Machine-learning estimates, not calculations

Zr₂Ni(110) (I4/mcm)/Ni₃B(010) (Pnma) junction by ML-r2SCAN+rVV10 => work of separation per unit area 5.44 J/m^2
YRh₂(100) (Fd3̄m)/Fe₂B(211) (I4/mcm) junction by ML-r2SCAN+rVV10 => work of separation per unit area 3.44 J/m^2
Ag₂F(011̄1) (P3̄m1)/Al(111) (Fm3̄m) junction by ML-r2SCAN+rVV10 => work of separation per unit area 2 J/m^2
Xe(100) (Fm3̄m)/InAs(100) (F4̄3m) junction by ML-r2SCAN+rVV10 => work of separation per unit area 0.18 J/m^2